Machine-learning estimates, not calculations

With ML-estimated r2SCAN+rVV10, we obtain for the Pm$\bar{3}$m HoMg (110)/Ia$\bar{3}$ Tm$_{2}$O$_{3}$ (110) interface (remark: this method failed a lab check: work of separation) an interfacial work of separation of 2.66 J m-2.
Calculations on the Pm$\bar{3}$n V$_{3}$Ge (100)/R$\bar{3}$c ZnCO$_{3}$ (10$\bar{1}$4) interface with ML-estimated r2SCAN+rVV10 (remark: this method failed a lab check: work of separation) yield an interfacial work of separation of 1.2 J m-2.
Calculations on the P6$_{3}$/mmc Er (10$\bar{1}$0)/R$\bar{3}$m CdCN$_{2}$ (01$\bar{1}$2) interface with ML-estimated r2SCAN+rVV10 (remark: this method failed a lab check: work of separation) yield an interfacial work of separation of 2.54 J m-2.
With ML-estimated r2SCAN+rVV10, we obtain for the Fm$\bar{3}$m KF (100)/Fm$\bar{3}$m CdF$_{2}$ (110) interface an interfacial work of separation of 0.85 J m-2.
With ML-estimated r2SCAN+rVV10, we obtain for the Im$\bar{3}$m W (100)/I4/mmm Pt$_{2}$Si (100) interface an interfacial work of separation of 4.39 J m-2.
Calculations on the Fm$\bar{3}$m Ca (111)/Cmcm Pd$_{3}$Te$_{2}$ (110) interface with ML-estimated r2SCAN+rVV10 yield an interfacial work of separation of 2.37 J m-2.
With ML-estimated r2SCAN+rVV10, we obtain for the Fm$\bar{3}$m HfC (100)/Pm$\bar{3}$m MgAg (111) interface an interfacial work of separation of 1.87 J m-2.
Calculations on the P6$_{3}$/mmc Co (10$\bar{1}$1)/P6$_{3}$/mmc Zn (0001) interface with ML-estimated r2SCAN+rVV10 yield an interfacial work of separation of 3.21 J m-2.